# Estimates from a network trained on simulations for possibly hypothetical materials (not simulated directly)

With ML-DFT-r2SCAN, we obtain for the (100) surface of BiAsO4 (space group C2/c) a surface energy of 0.6 J/m². Calculations on a (201)-oriented Ba2Ag2Cd2Se5 surface (space group C2/m, No. 12) with ML-DFT-r2SCAN yield a surface energy of 0.4 J/m². Calculations on a (201)-oriented NaBaPSe4 surface (space group Pnma, No. 62) with ML-r2SCAN+rVV10 yield a surface energy of 0.4 J/m². With ML-DFT-PBEsol, we obtain for a (010)-oriented Zr4Co3Ir surface (space group Pmmm, No. 47) a surface energy of 1.9 J/m². With ML-r2SCAN+rVV10, we obtain for a (31-1)-oriented Pb2CaTeO6 surface (space group C2/c, No. 15) a surface energy of 0.9 J/m². With ML-DFT-r2SCAN, we obtain for the (201) surface of CaIrSb (space group Pnma) a surface energy of 1.0 J/m². With ML-r2SCAN+D4, we obtain for a (40-1)-oriented Ti2Nb4N3I2Br4 surface (space group C2/m, No. 12) a surface energy of 0.2 J/m². With ML-DFT-r2SCAN, we obtain for a (111)-oriented Tl2TiTa2WO11 surface (space group C2/c, No. 15) a surface energy of 0.8 J/m². Calculations on a (103)-oriented ScRuAl surface (space group I4/mmm, No. 139) with ML-DFT-r2SCAN yield a surface energy of 1.7 J/m². With ML-r2SCAN+rVV10, we obtain for a (104)-oriented CaCu2Ge2 surface (space group I4/mmm, No. 139) a surface energy of 1.2 J/m². With ML-DFT-r2SCAN, we obtain for the (110) surface of TlPd3O4 (space group Fm-3m) a surface energy of 1.3 J/m². Calculations on a (107)-oriented Mg3Sn4 surface (space group I4/mmm, No. 139) with ML-r2SCAN+rVV10 yield a surface energy of 0.6 J/m². With ML-DFT-r2SCAN, we obtain for the (0001) surface of Zr3SnB2C (space group P-6m2) a surface energy of 1.8 J/m². Calculations on the (11-24) surface of Cu3GeO5 (space group P63/mmc) with ML-DFT-PBEsol yield a surface energy of 0.7 J/m². Calculations on a (100)-oriented Na2MgF4 surface (space group P4_122, No. 91) with ML-DFT-r2SCAN yield a surface energy of 0.6 J/m². Calculations on a (21-30)-oriented Nb5Ge3B surface (space group P6_3/mcm, No. 193) with ML-DFT-r2SCAN yield a surface energy of 2.2 J/m². Calculations on a (001)-oriented HfTaSi surface (space group P4/nmm, No. 129) with ML-DFT-PBEsol yield a surface energy of 2.5 J/m². Calculations on the (110) surface of Rh2CuBi (space group Fm-3m) with ML-DFT-PBEsol yield a surface energy of 1.2 J/m². With ML-RPBE, we obtain for a (210)-oriented surface of zirconium digermanide (ZrGe2) (space group Pnma, No. 62) a surface energy of 0.9 J/m². With ML-DFT-r2SCAN, we obtain for the (010) surface of LiAgIn2Te4 (space group Pc) a surface energy of 0.3 J/m². With ML-r2SCAN+rVV10, we obtain for a (10-14)-oriented Ca3MoO6 surface (space group R-3, No. 148) a surface energy of 1.2 J/m². With ML-DFT-r2SCAN, we obtain for the (102) surface of Ge(TeO3)2 (space group P21/c) a surface energy of 0.6 J/m². Calculations on a (210)-oriented SrLaScGeO6 surface (space group P4/nmm, No. 129) with ML-DFT-r2SCAN yield a surface energy of 1.4 J/m². With ML-DFT-r2SCAN, we obtain for a (100)-oriented ordered Zr7.5Ti3.5C5N surface (space group P4/mmm, No. 123) a surface energy of 1.7 J/m².